K2ThBr6 (P21/c) by ML-r2SCAN+rVV10 => ΔEf with SOC -2.01 eV/atom
IrPtZn4As2 (P-6m2) by ML-r2SCAN meta-GGA => imaginary dielectric function ε2 (interband only) at 1.25 eV 17.9
TiMgRuAl (F-43m) by ML-r2SCAN meta-GGA => imaginary dielectric function ε2 (interband only) at 0.75 eV 12.9
ScMgCoGe2 (I-4m2) by ML-r2SCAN meta-GGA => DOS at the Fermi level 0.372 per eV per atom
Cs4SmEr3S8 (P1), at 300 K by ML-r2SCAN+rVV10 => 100 × κC/(κP + κC) 6.4
CsK5Cl6 (P-1) by ML-r2SCAN shifted to the HSE06 gap => predicted onset–gap separation (E_onset − E_gap) 0.034 eV
ScTaO4 (scandium tantalate) (C2/m) by ML-r2SCAN+U => vibrational free energy at 50 K 70.4 meV atom⁻¹
Ca2Pt12Si7 (P-3) by ML-r2SCAN meta-GGA => stiffness matrix element C12 156 GPa